## Tl2Ge3Pt3Pb3S10 (P3m1)
ML-HSE06 results
refractive index: 3.14

## tetragonal Y$_{2}$Ag$_{2}$Se$_{3}$O (I4/mcm)
ML-HSE06 results
refractive index: 2.75

## CuSiBO4 (I-4)
ML-r2SCAN+U and HSE06 results
refractive index: 1.69

## tetragonal InGaB$_{4}$Se$_{8}$ (P$\bar{4}$2m)
ML-r2SCAN results
refractive index: 2.79